| crystal | symmetry | functional | elastic constant (C12) [GPa] |
|---|---|---|---|
| La4RuZn2 | C2/m | ML-r2SCAN | 35 |
| hexagonal BHf2Sb | No. 194 | ML-r2SCAN | 99 |